Estimates, from a fitted model

# ML-estimated electronic permittivity; ML-estimated bandgap [eV]; ML-estimated Young's modulus [gigapascals]
Rb0.05K0.95F [Fm-3m] is 1.8, 10.35, 40.4
V2CoLiO7 is 4.6, 1.63, 105
BaSr3Mg3ICl13 is 2.9, 6.31, 32.9
MnBi0.05Sb1.95Te4 is 30, 0.17, 42.1
AlCd2AgSe4 is 5.9, 1.86, 46.4
Al0.28In0.04Cl0.034Ga0.646N is 4.7, 3.79, 256
Mg0.8Ag0.2F2 [P42/mnm, no. 136] is 2.0, 4.06, 115
KAl0.9Cr0.1Se2 is 4.1, 2.14, 27.2
HfPN3 is 6.0, 3.40, 294
SeF6 (selenium hexafluoride) is 1.9, 6.77, 10.6
K6Be8O11 is 2.4, 5.61, 80
NaNbSiO5 is 3.6, 4.13, 140
Nb2NiO5 is 5.6, 2.20, 173
MnBi0.1B1.9Te4 is 10, 1.17, 54
Mg0.96Fe0.04O is 3.0, 5.01, 289
Na8PtO6 is 3.2, 2.08, 81